# Predictions of a model fitted to DFT for known or invented materials (not calculations)

We ran ML-DFT (r2SCAN) on AuPt<sub>4</sub>Pd<sub>24</sub>Ni<sub>3</sub> in No. 139 and found that its enthalpy of formation is -0.01 eV/atom.